Machine-learning estimates (not calculations):

Formula, Symmetry, Case, Method, Remark, Result
Na0.5Ag0.5NbO3/NaSbO3 on AgTa0.75Nb0.25O3(001), -, -, an ML model of a dielectric-dependent hybrid + SOC, this method failed a lab check, hole barrier from the first layer into the second 1.37 eV
non-crystalline Ga17.1Sn14.1In5.9O62.8, -, -, ML-r²SCAN+rVV10, a learned potential made the glass, density 6.15 g/cm³
Hg3Zn2Se4S, Imm2, -, ML-r2SCAN, -, electronic permittivity by r2SCAN 9.7
CsSbTe2(1 1 0) slab, No. 15, from the bulk band edges, ML-HSE06, -, ionization potential 3.81 eV
non-crystalline Ge23.4Mg14.9O61.7, -, -, ML-r2SCAN, a learned potential made the glass, formation energy -2.38 eV/atom
amorphous Ag48In36Mg16 oxide, -, -, ML-r2SCAN, a learned potential made the glass, static dielectric constant 15.1
BaMnZn13Te6S9, No. 63, -, ML-r²SCAN+rVV10, -, energy of formation -0.82 eV per atom
AgAtBr, No. 2, -, ML-r²SCAN+rVV10, -, mean electron mass 0.47 electron masses